Surrogate-model predictions for possibly hypothetical materials (not simulated directly):

film of Y5Ge3 on 4H-SiC (0001) by ML-r2SCAN with HSE06 band edges (remark: this method failed a lab check) → barrier height ΦBn 1.05 eV
ScPt3 on diamond(110) by ML-r2SCAN with HSE06 band edges (remark: this method failed a lab check) → barrier height ΦBn 4.22 eV
film of Hf5Sn3 on AlGaN2 (0001) by ML-r2SCAN with HSE06 band edges (remark: this method failed a lab check) → barrier height ΦBn 0.97 eV
film of RhTe on Ga2AsP (110) by ML-r2SCAN with HSE06 band edges (remark: this method failed a lab check) → barrier height ΦBn 1.17 eV
film of VNi2 on ZnO (0001) by ML-r2SCAN with HSE06 band edges (remark: this method failed a lab check) → barrier height ΦBn -0.75 eV
film of RhTe2 on 6H-SiC (0001) by ML-r2SCAN with HSE06 band edges (remark: this method failed a lab check) → barrier height ΦBn 0.93 eV
film of ZrNi on Ga2AsP (001) by ML-r2SCAN with HSE06 band edges (remark: this method failed a lab check) → barrier height ΦBn 0.90 eV
film of YIr on InP (001) by ML-r2SCAN with HSE06 band edges (remark: this method failed a lab check) → barrier height ΦBn 0.08 eV
film of ScGa on ZnO (000-1) by ML-r2SCAN with HSE06 band edges (remark: this method failed a lab check) → barrier height ΦBn -0.16 eV
film of YIn3 on 4H-SiC (000-1) by ML-r2SCAN with HSE06 band edges (remark: this method failed a lab check) → barrier height ΦBn 2.31 eV
BeCo on 4H-SiC(0001) by ML-r2SCAN with HSE06 band edges (remark: this method failed a lab check) → barrier height ΦBn 1.20 eV
film of LaPd5 on c-BN (110) by ML-r2SCAN with HSE06 band edges (remark: this method failed a lab check) → barrier height ΦBn 2.39 eV
film of Sc5Pb3 on AlN (000-1) by ML-r2SCAN with HSE06 band edges (remark: this method failed a lab check) → barrier height ΦBn 1.84 eV
film of TiAl3 on ZnTe (001) by ML-r2SCAN with HSE06 band edges (remark: this method failed a lab check) → barrier height ΦBn 1.09 eV
film of ScAu on H-terminated diamond (001) by ML-r2SCAN with HSE06 band edges (remark: this method failed a lab check) → barrier height ΦBn 4.52 eV
Hf2Pd on N-terminated diamond(001) by ML-r2SCAN with HSE06 band edges (remark: this method failed a lab check) → barrier height ΦBn 3.48 eV
YCu2 on GaAs(110) by ML-r2SCAN with HSE06 band edges (remark: this method failed a lab check) → barrier height ΦBn 0.48 eV
film of VZn3 on β-Ga2O3 (001) by ML-r2SCAN with HSE06 band edges (remark: this method failed a lab check) → barrier height ΦBn 0.64 eV
Mo on H-terminated diamond(111) by ML-r2SCAN with HSE06 band edges (remark: this method failed a lab check) → barrier height ΦBn 4.49 eV
film of Ta5As4 on In2AsP (110) by ML-r2SCAN with HSE06 band edges (remark: this method failed a lab check) → barrier height ΦBn -0.03 eV
film of PdTe2 on InP (001) by ML-r2SCAN with HSE06 band edges (remark: this method failed a lab check) → barrier height ΦBn 0.48 eV
Pt7Cu on Ga2AsP(110) by ML-r2SCAN with HSE06 band edges (remark: this method failed a lab check) → barrier height ΦBn 1.09 eV
LaPt2 on AlGaN2(000-1) by ML-r2SCAN with HSE06 band edges (remark: this method failed a lab check) → barrier height ΦBn 2.76 eV
film of ScB12 on H-terminated diamond (001) by ML-r2SCAN with HSE06 band edges (remark: this method failed a lab check) → barrier height ΦBn 4.91 eV